Surrogate-model predictions

estimated HSE06 run on 4H-SiC, N atom at an interstitial site beside B in place of one C atom finished: fixed-charge binding energy for B_C(-1) + N_i(0) → B_C–N_i(-1) = 0.47 eV
ML-estimated HSE06 run on wurtzite GaN, Cl on N's site next to Y on Ga's site finished: reaction energy gain for Cl_N(+2) + Y_Ga(0) → Cl_N–Y_Ga(+2) = 0.13 eV
ML-HSE06 run on alpha-Al2O3 [R-3c], Fe_Al-Re_Al complex finished: pair binding energy at total charge -1 = 0.6 eV
ML-HSE06 run on HfZrO4 [Pc], F_i-N_i complex, an ordered alloy finished: fixed-charge binding energy for F_i(-1) + N_i(-1) → F_i–N_i(-2) = 0.26 eV
ML-predicted HSE06 run on polar orthorhombic HfO2, complex of substitutional C on the Hf sublattice and a Ni_i interstitial finished: binding energy (positive if they attract) (Fermi level at the conduction band's bottom) = 1.86 eV
surrogate HSE06 run on alpha-quartz SiO2 [P3221], P_Si-Sr_Si pair finished: pair binding energy (P_Si(+1) + Sr_Si(-1) → P_Si–Sr_Si(0)) = 1.87 eV